Estimates for ideal, clean interfaces

compound  theory  W_sep [J m⁻²]
P4132 Ta3Al2C(110) on Pm-3m LaCd(110)  ML-r2SCAN+rVV10  2.8